Machine-learning estimates, not calculations

1. CuAu-I ordered In0.5Ga0.5As in P-4m2, Ga-site vacancy paired with Mn on the In site, ordered mixed crystal: ML-hybrid DFT (HSE06) binding energy E_b for Mn_In′ + V_Ga′ → (Mn_In-V_Ga)′′ (energy cost of separating the pair) 0.02 eV
2. IGZO in P2/m, O self-interstitial paired with B on the Ga site, ordered mixed crystal: ML-predicted hybrid DFT (HSE06) binding energy E_b for B_Ga× + O_i′′ → (B_Ga-O_i)′′ (energy cost of separating the pair) 0.47 eV
3. monoclinic zirconium oxide in P21/c, O self-interstitial paired with Sc on the Zr site: surrogate hybrid DFT (HSE06) binding energy E_b for neutral defects (energy cost of separating the pair) 0.9 eV
4. bixbyite indium sesquioxide in Ia-3, In-site vacancy paired with Li on the In site: surrogate hybrid DFT (HSE06) binding energy E_b for neutral defects (energy cost of separating the pair) 1.7 eV
5. rhombohedral lanthanum aluminum oxide, Li on the La site paired with B on the Al site: ML-hybrid DFT (HSE06) binding energy E_b for Fermi energy at the conduction band edge (energy cost of separating the pair) 0.15 eV
6. wurtzite ZnO in P63mc, Lu on Zn's site next to interstitial Co: surrogate hybrid DFT (HSE06) binding energy E_b for Fermi energy at mid-gap (energy cost of separating the pair) -0.51 eV
7. monoclinic hafnium dioxide in P21/c, Be on the Hf site paired with As on the O site: ML-hybrid DFT (HSE06) binding energy E_b for As_O••• + Be_Hf′′ → (As_O-Be_Hf)• (energy cost of separating the pair) 4.36 eV
8. cubic Sc2O3 in Ia-3, As on O's site next to interstitial Cu: estimated hybrid DFT (HSE06) binding energy E_b for As_O• + Cu_i• → (As_O-Cu_i)•• (energy cost of separating the pair) 0.62 eV
9. cubic Y2O3 in Ia-3, Se on O's site next to a vacancy of Y: ML-hybrid DFT (HSE06) binding energy E_b for Se_O•• + V_Y× → (Se_O-V_Y)•• (energy cost of separating the pair) 4.85 eV
10. magnesia, Hf on the Mg site paired with C on the O site: surrogate hybrid DFT (HSE06) binding energy E_b for C_O′′ + Hf_Mg• → (C_O-Hf_Mg)′ (energy cost of separating the pair) 1.93 eV
11. zinc blende Si0.5Ge0.5, Co in an interstitial position paired with As on the Si site, ordered mixed crystal: ML-predicted hybrid DFT (HSE06) binding energy E_b for As_Si• + Co_i× → (As_Si-Co_i)• (energy cost of separating the pair) 0.02 eV
12. gallium(III) nitride, Y on the Ga site paired with Li on the Ga site: ML-hybrid DFT (HSE06) binding energy E_b for neutral defects (energy cost of separating the pair) 0.35 eV
13. 4H-SiC in P63mc, O on C's site next to interstitial Li: ML-predicted hybrid DFT (HSE06) binding energy E_b for O_C× + Li_i• + e⁻ → (O_C-Li_i)× (energy cost of separating the pair) 1.43 eV
14. beta-gallia in C2/m, F in an interstitial position paired with Ge on the Ga site: ML-predicted hybrid DFT (HSE06) binding energy E_b for neutral defects (energy cost of separating the pair) 3.29 eV
15. β-silicon nitride, Mg on the Si site paired with Be on the Si site: surrogate hybrid DFT (HSE06) binding energy E_b for neutral defects (energy cost of separating the pair) 1.29 eV
16. zinc-blende GaAs in F-43m, F on As's site next to a vacancy of Ga: ML-predicted hybrid DFT (HSE06) binding energy E_b for F_As•• + V_Ga′′ → (F_As-V_Ga)× (energy cost of separating the pair) 2.52 eV
17. 2H-molybdenum(IV) sulfide in P63/mmc, N on the S site paired with C on the Mo site: ML-hybrid DFT (HSE06) binding energy E_b for Fermi energy at the valence band edge (energy cost of separating the pair) 0.31 eV
18. alpha-quartz silicon dioxide in P3221, Li on the Si site paired with Al on the Si site: surrogate hybrid DFT (HSE06) binding energy E_b for Al_Si× + Li_Si• → (Al_Si-Li_Si)• (energy cost of separating the pair) 1.81 eV
19. diamond cubic Si in Fd-3m, N on Si's site next to interstitial Cr: surrogate hybrid DFT (HSE06) binding energy E_b for N_Si′ + Cr_i• → (N_Si-Cr_i)× (energy cost of separating the pair) 1.89 eV
20. α-aluminium oxide in R-3c, Ni in an interstitial position paired with N in an interstitial position: surrogate hybrid DFT (HSE06) binding energy E_b for N_i× + Ni_i• → (N_i-Ni_i)• (energy cost of separating the pair) 1.34 eV
21. anatase TiO2 in I41/amd, Si on Ti's site next to interstitial Li: ML-hybrid DFT (HSE06) binding energy E_b for neutral defects (energy cost of separating the pair) 0.23 eV
22. diamond-cubic Ge in Fd-3m, Si on Ge's site next to Te on Ge's site: ML-predicted hybrid DFT (HSE06) binding energy E_b for Si_Ge× + Te_Ge•• → (Si_Ge-Te_Ge)•• (energy cost of separating the pair) -0.08 eV
23. alpha-stannous oxide in P4/nmm, vanadium in an interstitial position paired with N on the O site: ML-hybrid DFT (HSE06) binding energy E_b for Fermi energy at mid-gap (energy cost of separating the pair) 1.18 eV
24. wurtzite AlN in P63mc, Ge on Al's site next to Ta on Al's site: surrogate hybrid DFT (HSE06) binding energy E_b for Fermi energy at the valence band edge (energy cost of separating the pair) -1.07 eV
25. boron nitride in F-43m, K in an interstitial position paired with Al on the B site: ML-predicted hybrid DFT (HSE06) binding energy E_b for Al_B× + K_i• → (Al_B-K_i)• (energy cost of separating the pair) 0.1 eV
26. zirconium orthosilicate in I41/amd, W on the Zr site paired with Ag on the Zr site: ML-hybrid DFT (HSE06) binding energy E_b for Ag_Zr′′′ + W_Zr•• → (Ag_Zr-W_Zr)′ (energy cost of separating the pair) 1.91 eV
27. rutile germanium oxide in P42/mnm, Cu on the Ge site paired with B on the Ge site: ML-estimated hybrid DFT (HSE06) binding energy E_b for B_Ge× + Cu_Ge• → (B_Ge-Cu_Ge)• (energy cost of separating the pair) 1.06 eV
28. cassiterite (stannic oxide), Sc on the Sn site paired with In on the Sn site: surrogate hybrid DFT (HSE06) binding energy E_b for In_Sn′ + Sc_Sn′ → (In_Sn-Sc_Sn)′′ (energy cost of separating the pair) -0.38 eV